ML estimates for materials that may not exist (not first-principles results)

a-GeO2-SnO2-WO3-Ga2O3 (molar ratio 37.6:35.5:19.4:7.5); ML-r2SCAN with HSE06's shift (remark: a learned potential made the glass; this method failed a lab check); predicted band gap energy by the Tauc method: 3.85 eV
amorphous Al73Sr17Fe10 oxide; ML-r2SCAN with HSE06's shift (remark: a learned potential made the glass; this method failed a lab check); predicted band gap energy by the Tauc method: 4.64 eV
amorphous Ge31Sb11Se43S15; ML-r2SCAN with HSE06's shift (remark: a learned potential made the glass; this method failed a lab check); predicted band gap energy by the Tauc method: 1.36 eV
amorphous B41Hf40Sc19 oxynitride with 50% N; ML-r2SCAN with HSE06's shift (remark: a learned potential made the glass; this method failed a lab check); predicted band gap energy by the Tauc method: 3.68 eV
amorphous Ge32Te46S22; ML-r2SCAN with HSE06's shift (remark: a learned potential made the glass; this method failed a lab check); predicted band gap energy by the Tauc method: 0.70 eV
a-Ta0.62La0.38O1.96N0.1; ML-r2SCAN with HSE06's shift (remark: a learned potential made the glass; this method failed a lab check); predicted band gap energy by the Tauc method: 4.48 eV
amorphous Ta45Pt28S27 oxynitride with 17% N; ML-r2SCAN with HSE06's shift (remark: a learned potential made the glass; this method failed a lab check); predicted band gap energy by the Tauc method: 3.59 eV
a-Se49Si29Ag16Te6; ML-r2SCAN with HSE06's shift (remark: a learned potential made the glass; this method failed a lab check); predicted band gap energy by the Tauc method: 1.64 eV
a-Te71Se15B7Sb7; ML-r2SCAN with HSE06's shift (remark: a learned potential made the glass; this method failed a lab check); predicted band gap energy by the Tauc method: 0.64 eV
amorphous Si71Fe29 oxynitride with 30% N; ML-r2SCAN with HSE06's shift (remark: a learned potential made the glass; this method failed a lab check); predicted band gap energy by the Tauc method: 4.08 eV
a-B2O3-SiO2 (molar ratio 36.1:63.9); ML-r2SCAN with HSE06's shift (remark: a learned potential made the glass; this method failed a lab check); predicted band gap energy by the Tauc method: 8.22 eV
amorphous Mo44Se50Te6; ML-r2SCAN with HSE06's shift (remark: a learned potential made the glass; this method failed a lab check); predicted band gap energy by the Tauc method: 1.86 eV
a-Zr0.82Hf0.18O2; ML-r2SCAN with HSE06's shift (remark: a learned potential made the glass; this method failed a lab check); predicted band gap energy by the Tauc method: 5.09 eV
a-As47Te29Se24; ML-r2SCAN with HSE06's shift (remark: a learned potential made the glass; this method failed a lab check); predicted band gap energy by the Tauc method: 0.95 eV
a-Se46Zr28S26; ML-r2SCAN with HSE06's shift (remark: a learned potential made the glass; this method failed a lab check); predicted band gap energy by the Tauc method: 1.86 eV
amorphous Si53Mo17B16Ca14 oxide; ML-r2SCAN with HSE06's shift (remark: a learned potential made the glass; this method failed a lab check); predicted band gap energy by the Tauc method: 4.49 eV
amorphous Zr88Au12 oxide; ML-r2SCAN with HSE06's shift (remark: a learned potential made the glass; this method failed a lab check); predicted band gap energy by the Tauc method: 4.38 eV
a-Te40Ge25P22Ag13; ML-r2SCAN with HSE06's shift (remark: a learned potential made the glass; this method failed a lab check); predicted band gap energy by the Tauc method: 0.33 eV
a-SiO2-Al2O3-WO3 (molar ratio 42.2:20.5:37.3); ML-r2SCAN with HSE06's shift (remark: a learned potential made the glass; this method failed a lab check); predicted band gap energy by the Tauc method: 4.50 eV
amorphous Ge9In5Te69S17; ML-r2SCAN with HSE06's shift (remark: a learned potential made the glass; this method failed a lab check); predicted band gap energy by the Tauc method: 0.63 eV
amorphous WO3/Al2O3-doped SnO2 (12.6 mol% WO3 and 4.7 mol% Al2O3); ML-r2SCAN with HSE06's shift (remark: a learned potential made the glass; this method failed a lab check); predicted band gap energy by the Tauc method: 3.03 eV
amorphous Hf56Al36Sr8 oxide; ML-r2SCAN with HSE06's shift (remark: a learned potential made the glass; this method failed a lab check); predicted band gap energy by the Tauc method: 5.68 eV
amorphous Ta76Hf16Ti8 oxide; ML-r2SCAN with HSE06's shift (remark: a learned potential made the glass; this method failed a lab check); predicted band gap energy by the Tauc method: 4.57 eV
amorphous Si82Al18 oxynitride with 7% N; ML-r2SCAN with HSE06's shift (remark: a learned potential made the glass; this method failed a lab check); predicted band gap energy by the Tauc method: 6.55 eV
a-Se60Ga27Sn13; ML-r2SCAN with HSE06's shift (remark: a learned potential made the glass; this method failed a lab check); predicted band gap energy by the Tauc method: 1.42 eV
amorphous Sn53Zr22Al15In10 oxide; ML-r2SCAN with HSE06's shift (remark: a learned potential made the glass; this method failed a lab check); predicted band gap energy by the Tauc method: 3.26 eV
a-Zr0.66Y0.29Si0.05O1.01N0.57; ML-r2SCAN with HSE06's shift (remark: a learned potential made the glass; this method failed a lab check); predicted band gap energy by the Tauc method: 3.38 eV
a-Ta2O5-Nb2O5 (48 mol% Nb2O5, balance Ta2O5); ML-r2SCAN with HSE06's shift (remark: a learned potential made the glass; this method failed a lab check); predicted band gap energy by the Tauc method: 4.29 eV
amorphous Al2O3-doped Ta2O5 (18 mol% Al2O3); ML-r2SCAN with HSE06's shift (remark: a learned potential made the glass; this method failed a lab check); predicted band gap energy by the Tauc method: 4.74 eV
amorphous Zr41Mg35Ir24 oxide; ML-r2SCAN with HSE06's shift (remark: a learned potential made the glass; this method failed a lab check); predicted band gap energy by the Tauc method: 4.07 eV
a-S76Te13Ge11; ML-r2SCAN with HSE06's shift (remark: a learned potential made the glass; this method failed a lab check); predicted band gap energy by the Tauc method: 1.62 eV
amorphous Hf74S26 oxide; ML-r2SCAN with HSE06's shift (remark: a learned potential made the glass; this method failed a lab check); predicted band gap energy by the Tauc method: 5.60 eV